Surrogate-model predictions

Q: What does estimated DFT-HSE06 give for carbon at the hafnium position next to vanadium at an interstitial site in monoclinic hafnium dioxide (P21/c, monoclinic) (remark: shallow levels aren't counted)?
A: The (-/2-) thermodynamic transition level above the valence band edge is 4.25 eV.

Task: estimate the ML-estimated DFT-r2SCAN result for diffusion of interstitial rhenium in zincblende boron monoarsenide (F-43m, cubic) (doubly positive).
Answer: migration barrier 1.85 eV

Q: What does ML-estimated DFT-HSE06 give for Au on C's site next to B on C's site in C (Fd-3m) (remark: shallow levels aren't counted)?
A: The (-/2-) thermodynamic transition level above the valence band edge is 3.41 eV.

Q: What does ML-estimated DFT-HSE06 give for fluorine at the carbon position next to palladium at the carbon position in 4H-carborundum (remark: shallow levels aren't counted)?
A: The (3+/2+) thermodynamic transition level above the valence band edge is 0.56 eV.

Q: What does ML-DFT-HSE06 give for silver at the gallium position next to manganese at the gallium position in beta-gallia (remark: shallow levels aren't counted)?
A: The (2+/+) thermodynamic transition level above the valence band edge is 0.56 eV.

Q: What does ML-DFT-HSE06 give for Ge on Hf's site next to La on Hf's site in HfZrO4 (Pc) (an ordered alloy)?
A: The E_b ((Ge_{Hf}–La_{Hf})^- from Ge_{Hf}^0 + La_{Hf}^-, energy released on pairing) is 0.4 eV.

Q: What does estimated DFT-r2SCAN give for diffusion of interstitial hafnium in zincblende cadmium(II) telluride (F-43m, cubic) (doubly positive)?
A: The migration barrier is 1.2 eV.

Task: estimate the ML-predicted DFT-HSE06 result for interstitial F next to interstitial O in wurtzite GaN (P63mc) (remark: shallow levels aren't counted).
Answer: (+/0) thermodynamic transition level below the conduction band edge 2.42 eV

Q: What does ML-DFT-HSE06 give for sodium at an interstitial site next to an oxygen interstitial in cubic yttrium(III) oxide?
A: The E_b ((Na_{i}–O_{i})^- from Na_{i}^+ + O_{i}^2-, energy released on pairing) is 0.78 eV.

Task: estimate the ML-DFT-HSE06 result for Ge on Zr's site next to interstitial N in monoclinic ZrO2 (P21/c) (remark: shallow levels aren't counted).
Answer: (-/2-) thermodynamic transition level above the valence band edge 3.62 eV

Q: What does surrogate DFT-HSE06 give for interstitial Co next to interstitial N in ceria (CeO2) (Fm-3m)?
A: The E_b (Fermi level in the middle of the gap, energy released on pairing) is 0.51 eV.

Q: What does estimated DFT-r2SCAN give for Pt migration by the interstitial mechanism in BN (F-43m) (zinc-blende, charge +2)?
A: The migration barrier is 2.2 eV.